Predictions of a model fitted to DFT for materials that may not exist (not first-principles results)

ML-DFT (r2SCAN) run on Nb₃Ga₂ in contact with GaSb(100) finished: specific interface energy γi = 1.08 J/m2
ML-DFT (r2SCAN) run on La in contact with c-BN(110) finished: specific interface energy γi = 1.87 J/m2
ML-DFT (r2SCAN) run on VIr in contact with InP(100) finished: specific interface energy γi = 0.77 J/m2
ML-DFT (r2SCAN) run on TiIr3 on AlN(000-1) finished: specific interface energy γi = 2.20 J/m2
ML-DFT (r2SCAN) run on Ca in contact with β-Ga₂O₃(001) finished: specific interface energy γi = -5.75 J/m2
ML-DFT (r2SCAN) run on ZrPt₃ in contact with diamond(110) finished: specific interface energy γi = 4.59 J/m2
ML-DFT (r2SCAN) run on Ti₃Au in contact with ZnTe(001) finished: specific interface energy γi = 0.58 J/m2
ML-DFT (r2SCAN) run on Zr₂Ga in contact with InP(100) finished: specific interface energy γi = -0.79 J/m2
ML-DFT (r2SCAN) run on PdCu3 on GaSb(110) finished: specific interface energy γi = 0.42 J/m2
ML-DFT (r2SCAN) run on YGa₆ in contact with AlP(001) finished: specific interface energy γi = 0.29 J/m2
ML-DFT (r2SCAN) run on GdSi2 on CdSe(10-10) finished: specific interface energy γi = -0.97 J/m2
ML-DFT (r2SCAN) run on Ta₂Se in contact with AlGaSb₂(001) finished: specific interface energy γi = 0.32 J/m2
ML-DFT (r2SCAN) run on TiOs on BP(001) finished: specific interface energy γi = 1.57 J/m2
ML-DFT (r2SCAN) run on Zr₅Ge₃ in contact with ZnSe(001) finished: specific interface energy γi = -0.09 J/m2
ML-DFT (r2SCAN) run on Pt₇Cu in contact with AlAs(110) finished: specific interface energy γi = -0.83 J/m2
ML-DFT (r2SCAN) run on Cd in contact with BP(001) finished: specific interface energy γi = 0.96 J/m2
ML-DFT (r2SCAN) run on Li in contact with AlN(0001̄) finished: specific interface energy γi = 1.16 J/m2
ML-DFT (r2SCAN) run on CoAl in contact with Si(110) finished: specific interface energy γi = 0.87 J/m2
ML-DFT (r2SCAN) run on Ru on GaAs(110) finished: specific interface energy γi = 1.36 J/m2
ML-DFT (r2SCAN) run on TiAl in contact with InP(100) finished: specific interface energy γi = -0.03 J/m2
ML-DFT (r2SCAN) run on MoN in contact with Ge(100) finished: specific interface energy γi = -2.06 J/m2
ML-DFT (r2SCAN) run on NbAl₃ in contact with CdS(101̄0) finished: specific interface energy γi = 0.86 J/m2
ML-DFT (r2SCAN) run on Rh₂Ge in contact with AlAs(001) finished: specific interface energy γi = 0.68 J/m2
ML-DFT (r2SCAN) run on VIr₃ in contact with Si(111), with interfacial Ga finished: specific interface energy γi = -0.03 J/m2
ML-DFT (r2SCAN) run on TaB on CdTe(001) finished: specific interface energy γi = 2.02 J/m2
ML-DFT (r2SCAN) run on LaPd₅ in contact with Ge(111) finished: specific interface energy γi = -0.65 J/m2
ML-DFT (r2SCAN) run on YZn in contact with 3C-SiC(100) finished: specific interface energy γi = 1.42 J/m2
ML-DFT (r2SCAN) run on MoP on CdSe(10-10) finished: specific interface energy γi = 1.38 J/m2
ML-DFT (r2SCAN) run on Ag₃Sb in contact with InAs(100) finished: specific interface energy γi = 0.53 J/m2
ML-DFT (r2SCAN) run on Nb₃Au in contact with InAlAs₂(110) finished: specific interface energy γi = 0.74 J/m2
ML-DFT (r2SCAN) run on ScRh3 on BeTe(110) finished: specific interface energy γi = -0.01 J/m2
ML-DFT (r2SCAN) run on Nb₃In in contact with AlN(101̄0) finished: specific interface energy γi = 2.07 J/m2